Learned estimates of DFT results (not first-principles results)

ML-DFT-r2SCAN predicts that B1 Ni1 Pd1 Y4 in Pmmn has a plasma frequency of 2.25 eV.
ML-DFT-r2SCAN predicts that KH3IrO3I in P21/c has a bulk modulus of 27.0 GPa.
ML-r²SCAN+rVV10 predicts that C7H7CaAsO6 in C2/c has a hole mass of 7.2 m_e.
ML-r²SCAN+rVV10 predicts that Ca2 Mn1 Te3 in Cc (remark: without LO-TO splitting) has a highest zone-center phonon of 209 cm-1.
ML-DFT-HSE06 predicts that NiNb2O6 (nickel(II) niobate) in P42/mnm has a formation energy of -2.49 eV/atom.
ML-DFT-r2SCAN predicts that Ba1 Nb2 O8 Th1 in C2 has a bulk modulus of 104 GPa.
ML-DFT-r2SCAN predicts that a film of Pb3Sn on a-ZrO2 (remark: a learned potential made the glass) has a unrelaxed work of separation of 0.27 J/m².
ML-r²SCAN+rVV10 predicts that amorphous Cu oxynitride with 48% N (remark: a learned potential made the glass) has a formation energy of -0.12 eV/atom.
ML-r²SCAN+rVV10 gives K(110) on top of LaScO3(100) (orthorhombic perovskite structure) (remark: this method failed a lab check) a work of separation of 0.46 J/m².
ML-DFT-PBEsol predicts that the (312) facet of Ge2 Mn1 in I4/mcm has a work function of 4.47 eV.
ML-r²SCAN+rVV10 predicts that Nd4 S6 Sc2 Te3 in P42/nmc has a shear modulus of 33.5 GPa.
ML-DFT-r2SCAN predicts that Cu2MnSnS4 (copper manganese tin sulfide) in Immm has a mean linear thermal expansion at 300 K of 12.7 ppm/K.
ML-r²SCAN+U gives Ca1 Nb2 O6 V1 in C2 a shear modulus of 67 GPa.
ML-DFT-r2SCAN predicts that a film of CrIr on a-HfO2, with 2 O/nm² at the interface (remark: a learned potential made the glass) has a unrelaxed work of separation of 2.84 J/m².
ML-r²SCAN+rVV10 predicts that amorphous Al81Ti12La7 oxide (remark: a learned potential made the glass) has a density of 3.60 g/cm³.
ML-r²SCAN+rVV10 with HSE06 band edges gives the monoclinic HfO2(11-1)/cubic RbCl(100) heterojunction, fit 2 a valence offset (film less substrate) of 0.28 eV.
ML-r²SCAN+rVV10 with HSE06 band edges gives Rh(001) on top of InTaO4(010) (wolframite structure) an electron barrier of 2.00 eV.
ML-DFT-r2SCAN gives As1 Cl1 O2 Pb1 in Cmcm an electronic permittivity of 4.73.
ML-r²SCAN+rVV10 predicts that an A15 Nb3Au(110)/rhombohedral Bi2Se3(0001) junction (remark: this method failed a lab check) has a work of separation of 2.89 J/m².
ML-r²SCAN+rVV10 predicts that TiN(001) on top of TaSi2(0001) (C40 structure) (remark: this method failed a lab check) has a work of separation of 2.44 J/m².
ML-DFT-r2SCAN gives Bi1 O5 Sr1 V1 in P-1 a static dielectric constant of 13.8.
ML-r²SCAN+rVV10 with HSE06 band edges predicts that hexagonal CrSb(10-11) deposited on cubic GaAs(110) (remark: this method failed a lab check) has an electron barrier of 0.84 eV.
ML-r²SCAN+rVV10 gives Cr1 Se7 Te1 Zr3 in R-3m a formation energy of -1.26 eV/atom.
ML-DFT-r2SCAN gives a ScAg4 contact on Si(110) an interface energy of 0.56 J/m².
ML-DFT-r2SCAN gives the B–Mo exchange defect in B2 Mo3 S12 in Pbcn (charge: 0) an energy to exchange two nearby atoms of 3.00 eV.
ML-DFT-r2SCAN gives amorphous Zr81La19 oxide (remark: a learned potential made the glass) a static dielectric constant of 24.4.
ML-DFT-r2SCAN gives the (100) facet of Al4 Ca1 Si2 in P42/mnm a work function of 3.56 eV.
ML-r²SCAN+rVV10 gives a neutral Te-site vacancy in Bi1 K1 Se1 Te1 in F-43m (Te-rich chemical potentials) a formation energy of 2.23 eV.
ML-DFT-r2SCAN predicts that Gd1 O6 Tc2 Tl1 in Pmn21 has an estimated band gap of 0.72 eV.
ML-DFT-HSE06 predicts that a Nb-on-F antisite defect in F7 Nb1 Sc1 in Fmmm (remark: further charges may be stable) has a transition level above valence band (+1/0) of 1.60 eV.
ML-r²SCAN+rVV10 gives P63/mmc Ru(0001) on P-62m Pd2Si(0001) (remark: this method failed a lab check) a work of separation of 3.95 J/m².
ML-DFT-r2SCAN gives a film of Ni3C on a-HfO2 (remark: a learned potential made the glass; this method failed a lab check) an effective work function of 4.26 eV.